Calculated results with some random noise added

c-boron nitride, complex of C incorporated on the B sublattice and a H interstitial (C_B–H_i); approximate hybrid DFT (HSE06); (+/0) defect level above the top of the valence band 2.65 eV
zinc-blende GaAs (space group F-43m), Be on Ga's site next to Zn on Ga's site; approximate hybrid DFT (HSE06); E_bind (Fermi energy at the conduction band edge, isolated defects minus complex) -0.32 eV
hexagonal gallium(III) nitride, complex of B incorporated on the Ga sublattice and a vacancy on the N sublattice (B_Ga–V_N); approximate hybrid DFT (HSE06); E_bind (Fermi energy at the conduction band edge, isolated defects minus complex) 0.92 eV
wurtzite aluminum nitride, interstitial H (H_i) diffusion, singly negative; approximate DFT (r2SCAN); [0 0 1] migration barrier 1.87 eV